Estimates for ideal, clean interfaces

Compound & Method & Work of separation [J/m²] \\
\hline
Pnma GeSe(100) on P4mm BaTiO3(110) & ML-r2SCAN+rVV10 & 0.48 \\